A fitted model's guesses for possibly hypothetical materials (not first-principles results)

MgAgF5 (P-1); ML-r2SCAN meta-GGA; conduction-band effective mass: 4.7 m₀
Sc3Ta6B3W3N7 (Fm-3m); ML-r2SCAN meta-GGA; electron-phonon resistivity at 300 K: 42.6 micro-ohm cm
LaAgSn2 (1 2 0) (P21); an ML model of the study of adsorption in HSE06 (starting from r2SCAN's structures); hybrid-DFT (HSE06) adsorption energy for *S: -1.64 eV
SnO2 (Pbcn), substitutional H impurity at the O site, under the most favorable growth conditions for the defect; ML-r2SCAN with HSE06 band edges (remark: further charges may be stable); midgap formation energy: -0.44 eV
Sc4BN5 (1 0 0) (P21/c); ML-RPBE; ΔE_H (RPBE): -0.37 eV
La2Zn2O5 (C2/c); ML-r2SCAN meta-GGA; electronic contribution to the dielectric constant from r2SCAN: 4.48
Ca3Cu8Mn (R3m); ML-r2SCAN meta-GGA; heat of formation: -0.05 eV/atom
amorphous Zr40Si33Al27 oxide; ML-r2SCAN meta-GGA (remark: a learned potential made the glass); static relative permittivity: 11.1